Estimated by a model fitted to DFT

[surrogate r2SCAN+rVV10] P-31c Ti3O(0001) on Pm-3m HoTl(111): work of separation = 3.1 J/m²
[surrogate r2SCAN+rVV10] triclinic Te3SeO8(001) grown on SnSe(100) [Pnma]: work of separation = 0.26 J/m²
[surrogate r2SCAN+rVV10] tetragonal CoPt(001) grown on trigonal Ge2Sb2Te5(0001) (remark: this method failed a lab check: work of separation): work of separation = 1.92 J/m²
[surrogate r2SCAN+rVV10] I4/mcm CuAl2(101) on Fm-3m ZrC(100): work of separation = 2.45 J/m²
[surrogate r2SCAN+rVV10] Pm-3m SmRh(110) on P4132 Nb3Al2C(110): work of separation = 3.25 J/m²
[surrogate r2SCAN+rVV10] MAX-phase Zr2InN(0001) grown on trigonal SrMg2N2(10-11) (remark: this method failed a lab check: work of separation): work of separation = 1.12 J/m²
[surrogate r2SCAN+rVV10] tetragonal Sn(110) grown on pyrite-type PdSb2(111): work of separation = 2.02 J/m²
[surrogate r2SCAN+rVV10] orthorhombic PdSi(111) grown on cubic ThN(111): work of separation = 3.33 J/m²
[surrogate r2SCAN+rVV10] P4/mbm V3B2(110) on Pm-3m SrTl(100): work of separation = 2.62 J/m²
[surrogate r2SCAN+rVV10] cubic Pd3Sn(111) grown on rhombohedral Sb2TeSe2(0001) (remark: this method failed a lab check: work of separation): work of separation = 0.87 J/m²
[surrogate r2SCAN+rVV10] CsCl-type ThTe(110) grown on orthorhombic LaGaO3(110) (remark: this method failed a lab check: work of separation): work of separation = 1.86 J/m²
[surrogate r2SCAN+rVV10] pyrochlore Bi2Ir2O7(111) grown on rhombohedral Sb2Te2Se(0001) (remark: this method failed a lab check: work of separation): work of separation = 0.76 J/m²
[surrogate r2SCAN+rVV10] orthorhombic VB(001) grown on phase III KNO3(11-20) (remark: this method failed a lab check: work of separation): work of separation = 1.27 J/m²
[surrogate r2SCAN+rVV10] hexagonal AlB2(0001) grown on cubic NbN(100): work of separation = 2.8 J/m²
[surrogate r2SCAN+rVV10] cubic MgAu(111) grown on trigonal Ti2O(0001): work of separation = 3.2 J/m²
[surrogate r2SCAN+rVV10] cubic ZrMo2(110) grown on cubic LaRu2(100): work of separation = 4.55 J/m²
[surrogate r2SCAN+rVV10] cubic ZrRh3(100) grown on tetragonal MoO2(100): work of separation = 2.56 J/m²
[surrogate r2SCAN+rVV10] tetragonal Mn2Au(103) grown on tetragonal Sn(101): work of separation = 1.91 J/m²
[surrogate r2SCAN+rVV10] P63/mmc Zr2InN(10-10) on Cmcm Fe3Al2Si4(010): work of separation = 1.94 J/m²
[surrogate r2SCAN+rVV10] hexagonal CuAlO2(11-20) grown on orthorhombic Ta3N5(001): work of separation = 1.64 J/m²
[surrogate r2SCAN+rVV10] cubic HoTl(110) grown on cubic BN(110) (remark: this method failed a lab check: work of separation): work of separation = 1.61 J/m²
[surrogate r2SCAN+rVV10] D022 NbGa3(101) grown on tetragonal Nb5Ge3(110): work of separation = 3.89 J/m²
[surrogate r2SCAN+rVV10] hexagonal Hf(0001) grown on cubic LiZn(111): work of separation = 2.01 J/m²
[surrogate r2SCAN+rVV10] Ir(001) on Mo2C(111) (ζ-Fe2N structure) (remark: this method has passed no lab check, and failed one on pairs that react): work of separation = 4.63 J/m²